ML estimates.

Crystal, Theory, Remark, Separation work [J m-2]
TiAl (101) in contact with orthorhombic perovskite-structured LaGaO₃ (120), ML-r2SCAN+rVV10, this method failed a lab check, 2.09
Ir (001) in contact with B-terminated aluminium diboride-structured MgB₂ (0001), ML-r2SCAN+rVV10, this method failed a lab check, 5.76
Pt (111) in contact with V-terminated 211 MAX-structured V₂AlC (0001), ML-r2SCAN+rVV10, this method failed a lab check, 6.10
Ba (110) in contact with δ-MoN-structured MoN (10−11), ML-r2SCAN+rVV10, this method failed a lab check, 2.06